## CsNp(PO<sub>4</sub>)<sub>2</sub> (P-3, #147)
ML-r2SCAN results
m<sub>e</sub>*: 10 mₑ

## Sc<sub>0.37</sub>Ta<sub>0.34</sub>Al<sub>0.29</sub>O<sub>1.84</sub> glass
ML-r²SCAN+rVV10 results
remark: a learned potential made the glass
mass density ρ<sub>m</sub>: 5.5 g/cm^3

## amorphous Si88N12 at 2.246 g/cm³
ML-r²SCAN+rVV10 results
remark: a learned potential made the glass
Young's modulus E: 117 GPa

## In<sub>0.5</sub>Ga<sub>0.5</sub>As/Si<sub>0.0625</sub>Ge<sub>0.875</sub>Sn<sub>0.0625</sub> heterojunction grown on Si<sub>0.0625</sub>Ge<sub>0.9375</sub>(110)
ML-HSE06 with spin–orbit coupling results
remark: this method failed a lab check
ΔE<sub>v</sub> (first layer relative to the second layer): -0.4 eV

## SnGeSe<sub>2</sub> (C2, #5), T/K = 300
ML-r²SCAN+rVV10 results
lattice thermal conductivity κ<sub>l</sub> in the absence of isotopic disorder: 1.4 W/m-K

## amorphous Ge85Al15 oxide
an ML model of a learned potential results
ρ<sub>mass</sub>: 3.1 g/cm^3

## AgNiAuO4 (Imma)
ML-r²SCAN+U results
E<sub>f</sub>: -0.5 eV atom⁻¹

## Cu2Cd(BO3)2 (I-42m)
ML-r²SCAN+U results
shear modulus: 33 GPa

## Zr2Si on 6H-SiC(0001)
ML-r²SCAN with HSE06 band edges results
remark: this method failed a lab check
electron barrier height: 1.0 eV

## amorphous Ge77Fe23 oxide
ML-r2SCAN results
remark: a learned potential made the glass
static relative permittivity: 6.8

## Br in the Cu matrix (T = 700 K)
ML-r2SCAN results
free energy change per solute atom on segregation from the bulk to grain boundaries: -1.1 eV

## Zr<sub>2</sub>In<sub>3</sub>Cu<sub>6</sub>C<sub>16</sub>N<sub>11</sub>Cl<sub>6</sub> (P1, #1)
ML-HSE06 results
estimated bandgap: 1.8 eV